Estimates, from a fitted model

Columns: ML-estimated Debye temperature [K]; ML-estimated formation enthalpy [eV per atom]; ML-estimated Young's modulus [GPa]; ML-estimated melting temperature [K]
Pd4Al9Yb11: 220 -0.64 78 1200
TlBr0.9I0.1: 120 -0.86 23.5 710
LaFeAsO0.95Cl0.05: 310 -1.98 111 1800
WO2.84F0.16: 370 -2.20 164 1500
AuRh2Ga: 270 -0.35 173 1500
Zr4Pd1.9Ge0.1O: 210 -1.31 115 1700
TiCoF6: 360 -3.09 52 940
RhPrSb: 240 -1.03 102 1700
CoKCl3: 210 -1.56 25.8 730
NiSn2P: 290 -0.31 118 950
TaSrSe2: 240 -1.35 95 1900
RhInNb (Pnma, #62): 280 -0.38 163 1600
Nb2P0.37As0.63C: 530 -0.79 331 2600
Ce2Gd2O7: 420 -3.81 196 2500
PdSe3As: 170 -0.24 33.1 790
BiGdSbO: 190 -1.70 63 1400
W6Ir4Ni6Hf2C5: 340 -0.29 307 2000
KCl0.31Br0.69: 180 -2.11 20.5 980
NiTa2S6: 260 -0.94 73 1500
CdTl: 89 -0.01 14.6 450
LaBPd2: 240 -0.67 93 1400
Cr0.6Ru0.4: 460 0.03 253 1800
Ni3Sb2: 300 -0.28 138 1300
FeGeOs: 320 -0.03 216 1500